Output of a DFT surrogate for known or invented materials (not simulated directly):

Q: What does ML-r2SCAN+rVV10 with HSE06 band edges give for orthorhombic Co2Si(001) on PuBr3-type DyCl3(010) (remark: this method failed a lab check; 4f levels left out)?
A: The electron barrier is 0.56 eV.